Estimates, from a fitted model

# ML-estimated Debye temperature [kelvins]; ML-estimated room-temperature thermal conductivity [W/mK]; ML-estimated heat of formation [eV/at.]; ML-estimated atomic volume Ω [Å³/atom]; ML-estimated melting point [kelvins]
BaScNi₄ | 273 14 -0.31 16.1 1341
Bi₂GaPd | 147 15 -0.28 24 649
La3ReO7 | 376 2.1 -3.20 14.6 2130
Mn₅B₂ | 616 9 -0.29 9.6 1656
EuPt1.944Au0.056Si2 | 232 15 -1.01 17.7 1835
LuV6Ge6 | 505 5.0 -0.44 15.1 1793
LaSr₀.₄₇Ba₀.₅₃NiO₄ | 368 3.3 -2.69 13.6 1790
hafnium monohydride | 316 32 -0.45 12.2 1629
Ca₂Mn₃As₂O₂ | 299 2.9 -1.62 16.4 1561
Pd₀.₈Mo₀.₂ | 325 24 -0.09 14.6 1600
ScTlAg₄ | 220 10 -0.19 18.6 1088
Al₁₀NiPd₂ | 441 30 -0.45 15.7 1188
SeBiSn [F-43m] | 165 1.0 -0.28 30 836
W3Ge [Pm-3n] | 413 33 0.00 15.2 2577
YbGa₁.₅Au₁.₅ | 190 24 -0.65 19.4 1126
Pt₀.₇₃Ru₀.₂₇ | 319 62 0.04 14.7 1881